Values estimated by a neural network (not calculations).

Formula; Space group; System; Functional; Remark; Result
Pt2Te3/AlN(10-10) interface; -; -; ML-r²SCAN with HSE06 band edges; this method failed a lab check; electron barrier 3.14 eV
Y6NpBr10; P-1, no. 2; -; ML-r²SCAN+rVV10; -; predicted band gap 0.14 eV
MgSi2H2Br2; C2/c, no. 15; -; ML-r²SCAN+rVV10; -; hole mass 1.01 m_e
amorphous S37Si15Se48; -; -; ML-r²SCAN+D3; a learned potential made the glass; formation energy -0.19 eV/atom
La3B2C3; P2/m; -; ML-r2SCAN meta-GGA; -; plasma frequency 2.81 eV
glassy AgTeSe (atomic ratio Ag:Te:Se = 28:16:56); -; -; ML-r²SCAN+rVV10; a learned potential made the glass; formation energy 0.01 eV/atom
Ti2Mo2C3; C2/m, no. 12; -; ML-r2SCAN meta-GGA; -; formation energy -0.60 eV per atom
Ca2SrO3 (010) surface; Fddd, no. 70; from the bulk band edges; ML-HSE06 hybrid DFT; -; ionization potential 4.78 eV